Predictions of a model fitted to DFT (not simulated directly):

With ML-HSE06, we obtain for V$_2$GaSbF$_8$ in P4$_2$/mcm, tetragonal a predicted energy gap of 1.8 eV.
With ML-PBE0, we obtain for CaHfSb$_2$O$_8$ in P2, monoclinic a predicted energy gap of 5.2 eV.
Calculations on K2Ba2UO6 in P4 with ML-HSE06 yield a predicted energy gap of 4.1 eV.
With ML-HSE06, we obtain for Mn$_2$Co$_4$InSn in R$\bar{3}$m, rhombohedral a predicted energy gap of 0.0 eV.
With ML-GW (G₀W₀@HSE06), we obtain for RbTlSbF$_6$ in P31c, trigonal a predicted energy gap of 6.5 eV.
With ML-HSE06, we obtain for Er$_2$C$_2$Se in C2/c, monoclinic (remark: 4f levels left out) a predicted energy gap of 0.0 eV.
With ML-HSE06, we obtain for BeZn6Ga2Ag2S11 in P21 a predicted energy gap of 3.1 eV.
Calculations on CdGaSbS in Pca2$_1$, orthorhombic with ML-DD-RSH-CAM with spin-orbit coupling yield a predicted energy gap of 1.4 eV.